# Predictions of a model fitted to DFT for materials that may not exist (not calculations)

Calculations on amorphous Si67Co18Al15 oxynitride with 32% N with ML-r²SCAN+rVV10 (remark: a learned potential made the glass) yield an average bond length of 1.760 Å.

With ML-r²SCAN+rVV10, we obtain for amorphous 55Al2O3–24.8GeO2–20.2BaO (mol%) (remark: a learned potential made the glass) an average bond length of 2.018 Å.

With ML-r²SCAN+rVV10, we obtain for amorphous 41.7Al2O3–34.8HfO2–9.8Y2O3–13.6SrO (mol%) (remark: a learned potential made the glass) an average bond length of 2.057 Å.

Calculations on amorphous 40Sc2O3–20Ta2O5–40HfO2 (mol%) with ML-r²SCAN+rVV10 (remark: a learned potential made the glass) yield an average bond length of 2.078 Å.

With ML-r²SCAN+rVV10, we obtain for amorphous 29.9La2O3–35.1ZrO2–27.3SiO2–7.8TiO2 (mol%) (remark: a learned potential made the glass) an average bond length of 2.260 Å.

Calculations on amorphous Si0.58B0.42O0.733N0.704 with ML-r²SCAN+rVV10 (remark: a learned potential made the glass) yield an average bond length of 1.590 Å.

With ML-r²SCAN+rVV10, we obtain for amorphous Ta0.5Al0.28Ca0.22O1.351N0.359 (remark: a learned potential made the glass) an average bond length of 2.067 Å.

With ML-r²SCAN+rVV10, we obtain for amorphous Ga21Ge23Se56 (remark: a learned potential made the glass) an average bond length of 2.466 Å.

With ML-r2SCAN, we obtain for amorphous Hf64Ni36 (remark: a learned potential made the glass) an average bond length of 2.918 Å.

Calculations on amorphous Ca68K32 oxide with ML-r²SCAN+rVV10 (remark: a learned potential made the glass) yield an average bond length of 2.589 Å.

With ML-r²SCAN+rVV10, we obtain for amorphous Ti62B35O3 (ρ = 1.862 g/cm³) (remark: a learned potential made the glass) an average bond length of 2.380 Å.

With ML-r²SCAN+rVV10, we obtain for amorphous Ga45Ta30Zn25 oxide (remark: a learned potential made the glass) an average bond length of 1.938 Å.

With ML-r²SCAN+rVV10, we obtain for amorphous Zn67Sn33 oxide (remark: a learned potential made the glass) an average bond length of 2.026 Å.

Calculations on amorphous Ge40Ga29Hf16Zn15 oxide with ML-r²SCAN+rVV10 (remark: a learned potential made the glass) yield an average bond length of 1.916 Å.

Calculations on amorphous Si49B24P14Ti13 oxide with ML-r²SCAN+rVV10 (remark: a learned potential made the glass) yield an average bond length of 1.597 Å.

Calculations on amorphous 42SiO2–26.5TiO2–10.5Al2O3–21ZrO2 (mol%) with ML-r²SCAN+rVV10 (remark: a learned potential made the glass) yield an average bond length of 1.844 Å.